formula, space group, theory, remark, result
mercury zinc telluride (Hg2Zn3Te5), "C2, #5", ML-r2SCAN, -, predicted energy band gap 0.83 eV
silver protactinium oxide (Ag3PaO4), "C2/m, #12", ML-r2SCAN, -, electron effective mass 1.04 m_0
amorphous Mg33H41N17C9 at 2.713 g/cm³, -, ML-r2SCAN+rVV10, a learned potential made the glass, per-atom formation energy -0.35 eV atom⁻¹
Cu2GeTe3(010) [Imm2]/CuGaS2(110) [I-42d], -, ML-r2SCAN+rVV10, this method failed a lab check, work per unit area to separate the interface into two free surfaces 0.41 J/m^2